ML-r2SCAN+rVV10 with HSE06 band edges gives the orthorhombic ScAlN2(010) [wurtzite (10-10)]/orthorhombic LaLuO3(100) heterojunction a valence offset (film less substrate) of 1.9 eV.
ML-r2SCAN+rVV10 with HSE06 band edges predicts that Fd-3m MgIn2S4(100) on Fm-3m Mg2Ge(111), fit 2 has a valence offset (film less substrate) of -2.4 eV.
ML-r2SCAN+rVV10 with HSE06 band edges gives the orthorhombic Ta3N5(001)/tetragonal NbO2(100) heterojunction a valence offset (film less substrate) of -0.8 eV.
ML-r2SCAN+rVV10 with HSE06 band edges gives the tetragonal TmOI(001)/tetragonal ZnGa2Te4(001) heterojunction (remark: 4f levels left out) a valence offset (film less substrate) of -1.8 eV.